Surrogate-model predictions

Formula & Symmetry & Case & Theory & Migration barrier [eV] \\
\hline
carborundum (SiC) & P6$_3$mc & silicon-vacancy-assisted migration of silicon-site strontium, 4H, charge state -4 & surrogate r2SCAN & 3.79 \\
magnesia (MgO) & - & migration of the phosphorus interstitial, charge state +1 & ML-r2SCAN & 1.24 \\
zinc(II) sulfide (ZnS) & F$\bar{4}$3m & sulfur-vacancy-assisted migration of sulfur-site fluorine, zinc-blende, charge state +3 & estimated HSE06 & 1.62 \\
In2O3 & Ia-3 & Ta migration by the interstitial mechanism, bixbyite, charge +2 & surrogate r2SCAN & 1.86 \\
dicopper oxide (Cu$_2$O) & Pn$\bar{3}$m & migration of the iron interstitial, cuprite, charge state +3 & estimated HSE06 & 0.63 \\
molybdenum(IV) sulfide (MoS$_2$) & P6$_3$/mmc & migration of the hydrogen interstitial, bulk 2H, charge state -1 & estimated r2SCAN & 0.77 \\
carbon (C) & Fd$\bar{3}$m & migration of the platinum interstitial, diamond-cubic, charge state +2 & ML-estimated r2SCAN & 4.15 \\
CaF2 & Fm-3m & Pd migration by the interstitial mechanism, fluorite-type, charge 0 & ML-predicted HSE06 & 0.86 \\
gallium(III) phosphide (GaP) & - & migration of the silicon interstitial, charge state 0 & surrogate HSE06 & 0.78 \\
CdTe & F-43m & N migration by the vacancy mechanism, zinc-blende, on Te's site, paired with a vacancy of Te, charge +1 & ML-r2SCAN & 1.51 \\
gallium(III) arsenide (GaAs) & - & migration of the phosphorus interstitial, charge state 0 & ML-r2SCAN & 0.7 \\
zinc(II) selenide (ZnSe) & - & migration of the tin interstitial, charge state +2 & estimated HSE06 & 1.14 \\
gallia (Ga$_2$O$_3$) & C2/m & migration of the nitrogen interstitial, β-phase, charge state -1 & surrogate HSE06 & 1.47 \\
HfO2 & P21/c & Bi migration by the interstitial mechanism, monoclinic, charge -1 & ML-predicted r2SCAN & 1.76 \\
zirconium oxide (ZrO$_2$) & P2$_1$/c & migration of the nickel interstitial, monoclinic, charge state +1 & surrogate HSE06 & 2.5 \\
yttrium trifluoride (YF$_3$) & Pnma & migration of the bromine interstitial, orthorhombic, charge state -1 & ML-predicted HSE06 & 0.82 \\